Approximate values: calculated results with some random noise added.

What does approximate HSE06 + SOC give for the electron barrier from the first layer into the second of InAlN (In fraction 0.3125)/GaN grown on ZnO(0001)? 0.00 eV.
System: a ReB2/c-BN(110) Schottky junction (remark: this method failed its lab check); functional: approximate r²SCAN with HSE06 band edges; electron barrier: 2.80 eV.
In approximate r2SCAN, the vacancy formation energy associated with migration of the Re_Au–V_Au pair in Au is about 0.50 eV.
Turning to Bi2Te2Se on HfNBr (remark: this method failed a lab check: barrier for holes), the approximate r²SCAN+rVV10 with HSE06 band edges hole barrier from the lower sheet into the upper amounts to -1.9 eV.
With the approximate HSE06 functional, the segregation energy (from the interior of Ge) for interstitial fluorine at the interface of germanium grown on (001)-oriented silicon (1.69×10¹⁴ per cm²) works out to about -0.12 eV.
Our approximate r²SCAN with HSE06 band edges estimate of the electron barrier for a TiGe2/β-Ga2O3(010) Schottky junction (remark: this method failed its lab check) is 0.14 eV.
Based on approximate r2SCAN, the vacancy formation energy for migration of the Zn_Ti–V_Ti pair in Ti (P63/mmc, No. 194, hcp) is estimated at 2.12 eV.
Approximate r²SCAN (VASP, unrelaxed) shift of the electron barrier for As substituting for Si in the film (site 23, 7 Ti and 2 Si neighbors) of the amorphous Ti0.50Si0.50/Si contact (wide sample 7): 0.0 eV.
According to approximate r²SCAN+rVV10 with HSE06 band edges, the hole barrier from the lower sheet into the upper for the 2D heterostructure MgCl2/HfS2 (remark: this method failed a lab check: barrier for holes) equals 2.2 eV.
With approximate HSE06 + SOC, the hole barrier from the first layer into the second for InP/InGaAs (In fraction 0.5) grown on InP(110) is -0.39 eV.
Next is the Ta-Al pair (Ta_Hf–Al_Hf) in HfZrO4 (Pc, No. 7, an ordered alloy) (remark: some electrons of Al_Hf–Ta_Hf(-5) may be the host's own; Al_Hf–Ta_Hf(-5) may not be converged; some electrons of Ta_Hf(-4) may be the host's own), where approximate HSE06 puts the binding energy (positive if they attract) (Al_Hf(-1) + Ta_Hf(-4) → Al_Hf–Ta_Hf(-5)) at -0.54 eV.
In the approximate HSE06 description of Mg on B's site next to O on N's site in BN (F-43m) (remark: at or just beyond a band edge in HSE06), the transition level above valence band (0/-2) is about 5.68 eV.
Approximate r²SCAN+rVV10 with HSE06 band edges puts the hole barrier for Im-3m Nb(100) on Fm-3m SrS(100) (remark: this method failed a lab check: a barrier's change between two metals on one substrate) at about 2.71 eV.
Note that the approximate PBE0 binding energy (positive if they attract) (Cl_O(-1) + F_O(-1) → Cl_O–F_O(-2)) for the F-Cl pair (F_O–Cl_O) in α-Al2O3 (remark: the host may rearrange around Cl_O(-1)) is about 1.10 eV.
Entry for NiAl(110) (Pm-3m) on La2O3(01-11) (P-3m1) (remark: this method failed a lab check: a barrier's change between two metals on one substrate): approximate r²SCAN+rVV10 with HSE06 band edges hole barrier = 3.20 eV.
Result for BiVO4(010) (C2/c) on a SrO(100) (Fm-3m) substrate, approximate r²SCAN+rVV10 with HSE06 band edges level, conduction offset (film less substrate): about -1.5 eV.
Turning to the Y-F pair (Y_Zr–F_O) in zircon (ZrSiO4) (remark: the host may rearrange around F_O–Y_Zr(-2)), the approximate HSE06 transition level above valence band (0/-2) amounts to 5.82 eV.
With the approximate r2SCAN functional, the upper bound on the migration barrier (in all three dimensions) for migration of the Y_Ti–V_Ti pair in TiO2 (I41/amd, No. 141, anatase, charge state -5) (remark: The guest and the vacancy have formal charges of one sign, so they may repel, and be kept together only by the definition) works out to about 2.3 eV.
